- AgGeF3 [C2/m, No. 12]: ML-DFT-r2SCAN estimated gap slope with log volume 1.9 eV
- Ba2Pt4Sn3As [P-4m2, No. 115]: ML-DFT-r2SCAN mean interband ε2 from 800 to 2500 nm 35
- Ba2Sc2Fe5CuO13 [P4/mmm, No. 123]: ML-DFT-r2SCAN mean field temperature 1116 K
- film of TiIr3(100) [Pm-3m] on GaP(110) [F-43m], fit 2: ML-r2SCAN+rVV10 interface dipole 0.5 eV